Machine-learning estimates, not calculations

MoGe₂(101) on a rhombohedral GeTe(11-20) substrate; ML-estimated r2SCAN+rVV10 (remark: this method failed a lab check: work of separation); ideal work of separation (W_sep) 1.49 J/m2